Machine-learning estimates for materials that may not exist (not calculations).

V₃Pd in contact with AlGaSb₂(001) by ML-r2SCAN meta-GGA -> interfacial energy γ 0.65 J/m²
CaAu5 on Si(111), with segregated Ga by ML-r2SCAN meta-GGA -> interfacial energy γ 0.16 J/m²